Estimates, from a fitted model

Columns: ML-estimated polycrystalline Young's modulus [GPa]; ML-estimated Debye temperature Θ_D [K]; ML-estimated formation enthalpy [eV per atom]; ML-estimated bulk modulus [GPa]
NbAl0.833Sn0.147 232 434 -0.42 160
Er2Yb2Lu2Ge6O21 168 422 -2.91 150
Mn5Mg4 96 396 0.00 64
CrSi1.97V0.03 359 796 -0.29 170
LaCr4C5 278 596 -0.21 200
P2N3 286 787 -0.31 130
Fe0.983Ni1.4049Co0.6021Mn0.009 199 432 -0.09 180
Rb2IrO3 54 217 -1.33 47
Ti0.6Nb0.4O 287 576 -2.59 210
Ti2V8B9N 477 913 -0.89 260
DyNbCo2Sb2 182 356 -0.66 130
MnAl4Fe5 232 529 -0.26 170
Ce4Ga8Ni7 100 261 -0.59 90
Hf0.24Ta0.76N2 397 509 -0.98 290
Zr0.9Nb0.1C 413 704 -1.04 230
Hf0.18Zr0.82Sn2 142 292 -0.53 90
Ho2SnO 112 264 -2.08 90
Cs2Ho3V3O13 85 315 -3.05 65
Ga0.01Cu2Ge0.99S3 80 326 -0.38 76
Lu3TaS7 101 272 -1.87 76
Sr2Zn2S2TeSe 61 249 -1.50 51
Pd8Si 143 271 -0.27 190
LaGaPd4 120 258 -0.78 130
Cu3Si 167 394 -0.09 140
SrAg1.2Ge2.8 77 268 -0.33 65
LaSc2SbN 136 323 -1.37 100
Te0.06Hf2.94Mn2Ga6 168 312 -0.47 120
CsYF4 49.9 259 -3.98 42
Ti0.66Ta0.33V0.0063Nb0.0037C 507 737 -0.95 270
Ti0.8Zr0.2B1.97 [P6/mmm, no. 191] 557 1120 -1.08 240
Ta0.33Fe0.176Cr0.044Al0.45 257 417 -0.34 190
HfZr4TiN4 290 468 -1.63 190